CaHfSi2O7 [C2, #5] was studied in ML-r2SCAN, where its optical dielectric constant calculated with r2SCAN equals 3.11.